At the ML-r2SCAN level, a neutral C monovacancy in Nb3Zn3C (Fd-3m, No. 227) (C-rich) shows a change in total magnetic moment of 0.0 Bohr magnetons. According to ML-r2SCAN, Mg7Zn2Al3 (P2/m) has a dielectric loss factor ε″ at 633 nm wavelength of 21. According to ML-r2SCAN, La6Mn2In (Immm) has a DOS(EF) of 0.9 per eV per atom. According to ML-r2SCAN, type-I clathrate Ba4Ag3Si20 has a modulus of elasticity of 113 GPa. According to ML-r2SCAN, MgRh2Zn (P4/mmm, No. 123) has an elastic tensor component C11 of 242 GPa. At the ML-r2SCAN+rVV10 shifted to the HSE06 gap level, C16H17NO4SZn (P2_1, No. 4) shows a 589 nm absorption coefficient due to k-conserving transitions of 0 per μm. According to ML-HSE06, CaZnCoF6 (P4_2nm, No. 102) has a sub-gap reflectivity R of 0.038. According to ML-r2SCAN+SOC, Si6H6P4O4 (P-1, No. 2) has a spin-splitting parameter α of the conduction band of 0.000 eV Å. According to ML-r2SCAN, Mg6Ir2Pt (P-3m1, No. 164) has a reflectivity at 633 nm of 59 %. According to ML-r2SCAN, Sr2PPt2Rh2 (P21) has a vF,rms of 3.5 ×10⁵ m/s. According to ML-r2SCAN+U, MnAl2TiO6 (R3, No. 146) has a separation of the two highest valence bands in the VBM spin channel of 0.02 eV. At the ML-r2SCAN level, MnHf14TiO32 (P1, No. 1) shows a largest local moment of 2.5 Bohr magnetons.